Neither calculated nor measured, every value below is a machine-learned model's estimate of what the named method would find. Some random noise has been added.

The value we adopt for the surrogate HSE06 neutral-pair binding energy of the Cr interstitial and the F_i defect in adjacent positions in the fluorite CaF2 lattice is about 6.53 eV.
For a pair of adjacent defects in rhombohedral LaAlO3 comprising one As atom in place of a host Al atom and the O vacancy, the surrogate HSE06 neutral-pair binding energy (positive when the pair is more stable than its separate neutral parts) is 2.2 eV.
For Br at a site normally held by As adjacent to Bi substituting for Ga in InGaAs2, we find the surrogate HSE06 neutral-pair binding energy to be 1.2 eV.
Using surrogate HSE06, we find that the pair binding energy for the 1NN complex of B at an interstitial site with the V_In defect in InGaAs2 (remark: all defects neutral) is 3.6 eV.
Method: surrogate HSE06; property: association energy (energy released on pairing, with all species neutral); structure: a pair of adjacent defects in CaF2 comprising Mn on the Ca sublattice and an empty Ca lattice site; value: 6.27 eV.
The defect binding energy (pair and separate parts all uncharged, positive means bound) for the Ba_Ga substitutional defect and the Pd interstitial on neighbouring sites in GaAs (F-43m), according to surrogate HSE06, is 1.9 eV.
When Zr at an interstitial site adjacent to Sr at a site normally held by B in bulk hexagonal BN is treated with surrogate HSE06, the neutral binding energy (referenced to the two isolated neutral defects, positive if pairing is favoured) is 6.9 eV.
